Source of all values: a machine-learned model estimating the named method's output, not calculations or measurements. Some random noise has been added.

Here the binding energy (positive if they attract) (between neutral defects) for the Pd(i)–V(Ti) complex in anatase (titanium dioxide) is given by ML-predicted HSE06 as about 5.79 eV.
The ML-predicted HSE06 number for the association energy (> 0 is attractive) for neutral pair from neutral constituents of the copper–indium complex (Cu(Al)–In(Al)) in θ-alumina (C2/m, monoclinic) is 0.22 eV.
The short answer is that the ML-predicted HSE06 E_bind for neutral pair from neutral constituents (isolated defects minus complex) for Al_Ga–Sb_O in beta-Ga2O3 (C2/m) is -0.9 eV.
In this work, the pair stabilization energy (energy saved by combining two neutral defects into a neutral complex) for sulfur occupying one Mo site adjacent to substitutional antimony on the Mo site in single-layer MoTe2 at the ML-predicted HSE06 level is about 0.88 eV.
We consider a defect pair of Zn at an interstitial site and Sr on the Zr site in zircon-type ZrSiO$_4$, for which the ML-predicted HSE06 binding energy of the complex (> 0 is attractive) for neutral defects is about 6.58 eV.
For Mo on B's site next to vanadium on B's site in cubic BAs (F-43m), the binding energy (positive if they attract) (between neutral defects) at the ML-predicted HSE06 level of theory is 1.95 eV.
ML-predicted HSE06 pair binding energy (energy cost of separating the pair) for neutral defects for a Br–S defect pair (Br_S–S_i) in tungstenite (tungsten disulphide) (P63/mmc): 0.27 eV.
According to ML-predicted HSE06, the binding energy (positive if they attract) (between neutral defects) for the tantalum-platinum pair (Ta_i–Pt_i) in zinc-blende boron arsenide equals 1.9 eV.
Checked the ML-predicted HSE06 Eb (energy cost of separating the pair) for neutral defects for the Co_Hf-H_i associate in o-HfO2 (Pca21) and got about 5.5 eV.
Property: pair binding energy (> 0 is attractive) for neutral pair from neutral constituents; system: a Zn interstitial defect complexed with a Na interstitial defect in cassiterite (SnO2); ML-predicted HSE06 value: about 1.15 eV.
The table lists the ML-predicted HSE06 binding energy of the complex for neutral defects (positive = bound) for the (v(O)–As(Hf)) defect complex in m-hafnium(IV) oxide as 1.89 eV.
[ML-predicted HSE06] The binding energy of the complex (neutral defects, energy cost of separating the pair) for a Bi substitutional neighboring a F substitutional in C (Fd-3m) is about 4.1 eV.
The ML-predicted HSE06 data give the binding energy for a complex of an empty Se lattice site and an adsorbed aluminum atom at nearest-neighbour separation in single-layer WSe2 (remark: all defects neutral) as 2.6 eV.
In the case of C on Zr's site next to interstitial Fe in ZrSiO4 (I41/amd), the complex binding energy for neutral pair from neutral constituents (energy cost of separating the pair) from ML-predicted HSE06 is about 4.1 eV.
The binding energy of the complex for neutral pair from neutral constituents (positive if bound) that ML-predicted HSE06 assigns to a copper–tantalum defect pair (Cu_i–Ta_i) in cubic CdTe is about 0.9 eV.
Note on Cl replacing O complexed with In replacing Ge in rutile GeO2: pairing energy for neutral defects (positive means attraction) with ML-predicted HSE06 is about 3.5 eV.
